1. SiGe(110) contacted by TaS<sub>2</sub>: ML-r2SCAN with HSE06 band edges (remark: this method failed a lab check) n-type barrier height 0.40 eV
2. SrFe<sub>2</sub>O<sub>2</sub>F<sub>2</sub> [P2<sub>1</sub>/c, #14], Fe<sub>Sr</sub> center: ML-r2SCAN with HSE06 band edges (remark: further charges may be stable) (+/0) level relative to the valence band maximum 0.88 eV